Estimates from a network trained on simulations for known or invented materials (not simulated directly).

ML-DFT-r2SCAN predicts that Ni2Be3P (space group R3m) has a ρ(300 K) of 22.6 μΩ·cm.